Estimated by a model fitted to DFT

| Formula | Method | Remark | Work of separation [J/m²] |
|---|---|---|---|
| P-6m2 WC(10-10) on R-3m PtCoO2(01-12) | ML-r2SCAN+rVV10 | - | 3.02 |
| fcc Rh(100) deposited on tetragonal Sr4P2O(101) | ML-r2SCAN+rVV10 | this method failed a lab check: work of separation | 2.5 |
| hexagonal SrPd5(10-10) deposited on fcc Ni(100) | ML-r2SCAN+rVV10 | - | 3.41 |
| P21/m NbSe3(001) on Fm-3m HfC(100) | ML-r2SCAN+rVV10 | - | 0.79 |
| Al(111) on a ScN(001) substrate | ML-r2SCAN+rVV10 | this method failed its lab check | 1.17 |
| orthorhombic FeAl6(111) deposited on tetragonal BaS3(001) | ML-r2SCAN+rVV10 | this method failed a lab check: work of separation | 1.84 |
| Na(110) on an IrO2(100) substrate | ML-r2SCAN+rVV10 | this method has passed no lab check, and failed one on pairs that react | 2.31 |
| Fm-3m CrN(100) on I-42m Cu2WS4(001) | ML-r2SCAN+rVV10 | - | 0.47 |
| tetragonal Zr2Ni(101) deposited on oP10-CrB4(100) | ML-r2SCAN+rVV10 | - | 5.48 |
| orthorhombic MgGeN2(010) deposited on aragonite-type LaBO3(100) | ML-r2SCAN+rVV10 | - | 1.34 |
| β-Zr2N2S(0001) deposited on δ-ZnCl2(100) | ML-r2SCAN+rVV10 | - | 1.06 |
| P42/mnm IrO2(100) on R-3m SmSI(0001) | ML-r2SCAN+rVV10 | this method failed a lab check: work of separation | 0.41 |